Machine-learning estimates.

ML-r2SCAN+rVV10 with HSE06 band edges gives a Sr-for-Ag substitution (SrAg) in Rb$_3$Ag$_3$Sb$_2$ (rubidium silver antimonide) in P1 (remark: further charges may be stable) a transition level above valence band (+1/0) of 1.40 eV.

ML-r2SCAN with HSE06 band edges predicts that a Ti antisite on the Sc site (TiSc) in Sc$_3$Ti$_3$GaPdSe$_8$ in C2 (remark: further charges may be stable) has a transition level above valence band (+1/0) of 0.50 eV.

ML-r2SCAN+rVV10 with HSE06 band edges gives a S antisite on the La site (SLa) in BiLaS$_3$ (bismuth lanthanum sulfide) in P2$_1$/m (remark: further charges may be stable) a transition level above valence band (+1/0) of 0.72 eV.

ML-r2SCAN with HSE06 band edges predicts that a Br-for-O substitution (BrO) in Sr$_2$CaO$_3$ (strontium calcium oxide) in P$\bar{3}$m1 (remark: further charges may be stable) has a transition level above valence band (+1/0) of 4.86 eV.

ML-HSE06 hybrid DFT predicts that a N-for-O substitution (NO) in CdC$_2$O$_4$ in Pmna (remark: further charges may be stable) has a transition level above valence band (+1/0) of 1.40 eV.

ML-HSE06 hybrid DFT gives an O-for-Se substitution (OSe) in BaSe$_3$ (barium selenide) in P$\bar{4}$2$_1$m (remark: further charges may be stable) a transition level above valence band (+1/0) of 0.32 eV.

ML-r2SCAN with HSE06 band edges gives a Ca-for-Ba substitution (CaBa) in Ba$_4$Sn$_3$O$_{10}$ (barium tin oxide) in I4/mmm (remark: further charges may be stable) a transition level above valence band (+1/0) of 0.50 eV.

ML-r2SCAN+rVV10 with HSE06 band edges predicts that a Se-for-Sb substitution (SeSb) in Ca$_2$AuSb (calcium gold antimonide) in Fm$\bar{3}$m (remark: further charges may be stable) has a transition level above valence band (+1/0) of 0.29 eV.